## non-crystalline Hf0.69La0.2Ba0.11O1.79
ML-r2SCAN with HSE06's shift results
remark: a learned potential made the glass; this method failed a lab check
predicted optical band gap (Tauc): 5.49 eV

## a-Ag0.43As0.3Ba0.27
ML-r2SCAN with HSE06's shift results
remark: a learned potential made the glass; this method failed a lab check
predicted optical band gap (Tauc): 1.42 eV

## amorphous Ba37Si36B27 oxide
ML-r2SCAN with HSE06's shift results
remark: a learned potential made the glass; this method failed a lab check
predicted optical band gap (Tauc): 6.18 eV

## amorphous Cu58Sr42 oxynitride with 20% N
ML-r2SCAN with HSE06's shift results
remark: a learned potential made the glass; this method failed a lab check
predicted optical band gap (Tauc): 2.97 eV

## non-crystalline Hf0.7B0.21Si0.09O1.9
ML-r2SCAN with HSE06's shift results
remark: a learned potential made the glass; this method failed a lab check
predicted optical band gap (Tauc): 5.70 eV

## non-crystalline Sb0.37Se0.36Te0.27
ML-r2SCAN with HSE06's shift results
remark: a learned potential made the glass; this method failed a lab check
predicted optical band gap (Tauc): 0.99 eV

## non-crystalline Se0.68Te0.2As0.12
ML-r2SCAN with HSE06's shift results
remark: a learned potential made the glass; this method failed a lab check
predicted optical band gap (Tauc): 1.05 eV

## amorphous Si66Ba24Na10 oxide
ML-r2SCAN with HSE06's shift results
remark: a learned potential made the glass; this method failed a lab check
predicted optical band gap (Tauc): 6.11 eV

## non-crystalline Ta0.78Sc0.17Si0.05O2.31
ML-r2SCAN with HSE06's shift results
remark: a learned potential made the glass; this method failed a lab check
predicted optical band gap (Tauc): 4.76 eV

## amorphous Al84Si16 oxynitride with 20% N
ML-r2SCAN with HSE06's shift results
remark: a learned potential made the glass; this method failed a lab check
predicted optical band gap (Tauc): 5.11 eV

## non-crystalline Sb0.41Se0.28Ge0.2S0.11
ML-r2SCAN with HSE06's shift results
remark: a learned potential made the glass; this method failed a lab check
predicted optical band gap (Tauc): 0.57 eV

## non-crystalline Si0.49Zr0.28Ca0.13B0.1O1.82
ML-r2SCAN with HSE06's shift results
remark: a learned potential made the glass; this method failed a lab check
predicted optical band gap (Tauc): 5.79 eV

## non-crystalline phosphorus oxynitride (PO1.303N0.798)
ML-r2SCAN with HSE06's shift results
remark: a learned potential made the glass; this method failed a lab check
predicted optical band gap (Tauc): 5.62 eV

## non-crystalline Se0.76As0.21S0.03
ML-r2SCAN with HSE06's shift results
remark: a learned potential made the glass; this method failed a lab check
predicted optical band gap (Tauc): 1.51 eV

## amorphous P63Ba21Al16 oxynitride with 65% N
ML-r2SCAN with HSE06's shift results
remark: a learned potential made the glass; this method failed a lab check
predicted optical band gap (Tauc): 4.63 eV

## non-crystalline Si0.55La0.41B0.04O1.78
ML-r2SCAN with HSE06's shift results
remark: a learned potential made the glass; this method failed a lab check
predicted optical band gap (Tauc): 6.42 eV